Task: estimate the ML-DD-RSH-CAM with spin-orbit coupling result for K2NaLiPu2Se6 in C2/m.
Answer: estimated band gap 1.77 eV

Task: estimate the ML-r2SCAN meta-GGA result for MgN2Te2Th2Zr4(101) in No. 99.
Answer: work function 3.21 eV

Q: What does ML-r2SCAN+rVV10 give for Ga2InOs in No. 29?
A: The hole mass is 0.65 m_e.

Task: estimate the ML-r2SCAN+rVV10 result for amorphous Si88Na8Ni4 oxide (remark: a learned potential made the glass).
Answer: formation energy -2.93 eV/atom

Task: estimate the ML-r2SCAN+rVV10 with HSE06 band edges result for the Pd(111)/single-layer PtS2 junction (remark: this method failed a lab check).
Answer: electron barrier 1.26 eV

Q: What does ML-HSE06 hybrid DFT give for amorphous SiO2-Y2O3-Al2O3 (molar ratio 71.8:25:3.2) (remark: a learned potential made the glass)?
A: The estimated gap with tail states is 5.76 eV.

Task: estimate the ML-HSE06 + spin-orbit coupling result for the InSb/In0.875Al0.125Sb heterojunction (substrate: CdTe(110)) (remark: this method failed a lab check).
Answer: electron barrier from the first layer into the second 0.09 eV

Task: estimate the ML-r2SCAN meta-GGA result for a neutral vacant Cl site in UCl3·7H2O in No. 2 (Cl-rich regime).
Answer: formation energy 3.39 eV

Task: estimate the ML model of a learned potential result for amorphous La2O3-Al2O3-SiO2 (molar ratio 64.6:12.4:23).
Answer: density 5.42 g/cm³

Q: What does ML-r2SCAN meta-GGA give for Cd2Te3Zn(010) in No. 9?
A: The adsorption energy of OH by r2SCAN is 1.09 eV.

Task: estimate the ML-HSE06 hybrid DFT result for a vacant Ca site in Ca3CdTe4 in No. 215 (remark: further charges may be stable).
Answer: transition level above valence band (0/-1) 1.12 eV

Task: estimate the ML-r2SCAN meta-GGA result for Cu7NiO16Ti4 in No. 2.
Answer: shear modulus 65 GPa

Q: What does ML-r2SCAN with HSE06 band edges give for NbIr on 3C-SiC(001) (remark: this method failed a lab check)?
A: The electron barrier is 0.64 eV.

Q: What does ML-HSE06 hybrid DFT give for CMgNa3O7W in No. 11?
A: The estimated band gap is 2.94 eV.

Task: estimate the ML-r2SCAN meta-GGA result for Th2Ge2AsTe in Immm.
Answer: plasma frequency 3.68 eV

Q: What does ML-r2SCAN+rVV10 with HSE06 band edges give for Fd-3m Si(100) covered by F-43m NbRuSb(100)?
A: The valence offset (film less substrate) is -0.25 eV.